All values below are estimates from a machine-learned model of what the named method would give, not calculations or measurements. Some random noise has been added.

Going by ML-predicted r²SCAN, the relaxed interfacial work of separation for an overlayer of Sb(0001) on S-terminated Ti₂SC(0001) with chlorine at a dose of 1.4e15 cm^-2 at the buried interface (remark: not checked against measurements) should be about 0.11 J/m^2.
Our ML-predicted r2SCAN+rVV10 estimate of the relaxed separation work for Na(110) in contact with LaAlO₃(112̄0) across an interface containing 6.2 atoms of oxygen per square nanometre (remark: this method failed a lab check: a work of adhesion's change between two substrates) is 0.96 J/m^2.
Going by ML-predicted r2SCAN+rVV10, the relaxed interfacial work of separation for W(110) deposited over 7.3 chlorine atoms per square nanometre on quartz-type SiO₂(0001) (remark: this method failed a lab check: a work of adhesion's change between two substrates) should be 0.4 J/m^2.
Going by ML-predicted r2SCAN+rVV10, the relaxed work of separation (impurity left on the energetically preferred surface) for the V(110)/V-terminated V₂AlC(0001) interface after the addition of boron at 4.4 atoms per nm² (remark: this method has passed no lab check, and failed one on pairs that react) should be about 5.8 J/m^2.
The separation energy per unit area (after relaxation, impurity kept on the side that minimizes the energy) for the In(101)/N-terminated Ta₂N(1̄21̄1) junction incorporating 2.9 atoms/nm² of hydrogen (remark: this method has passed no lab check, and failed one on pairs that react), according to ML-predicted r2SCAN+rVV10, is 1.5 J/m^2.
Question: For Cr(110) bonded to NiGe(210) with 7.0 titanium atoms per square nanometre in between (remark: this method has passed no lab check, and failed one on pairs that react), what is the relaxed film-substrate work of separation in ML-predicted r2SCAN+rVV10? Answer: about 4.04 J/m^2.
In ML-predicted r2SCAN+rVV10, the relaxed interfacial work of separation associated with a film of W(110) on WSi₂(101) with a sheet density of 6.2e14 sulfur atoms per cm² at the interface (remark: this method has passed no lab check, and failed one on pairs that react) is 1.2 J/m^2.
Entry for the Ta(110)-on-YAlO₃(100) interface carrying 1 ML of hydrogen (remark: not checked against measurements): ML-predicted r²SCAN relaxed work of separation (cost per unit area of detaching the film, with the impurity on the more favourable face) = 1.0 J/m^2.
The value we adopt for the ML-predicted r2SCAN+rVV10 interfacial work of separation of an interface holding chlorine at a dose of 9.8e14 cm^-2 between Cu(111) and B-terminated ReB₂(0001) (remark: this method has passed no lab check, and failed one on pairs that react) is about 0.79 J/m^2.
For the interfacial work of separation (both surfaces relaxed, impurity retained by the one that binds it more strongly) of the TiN(001)/YTaO₄(010) stack with magnesium at an areal density of 7.5 nm^-2 between the layers (remark: not checked against measurements), ML-predicted r²SCAN yields 0.7 J/m^2.
Turning to a layer of Sb(0001) on a substrate of TaN-terminated ε-TaN-type TaN(112̄1) with hydrogen at 12.9 atoms per nm² sandwiched between them (remark: not checked against measurements), the ML-predicted r²SCAN work of separation (relaxed, with the impurity staying on whichever surface gives the lower energy) amounts to 0.2 J/m^2.
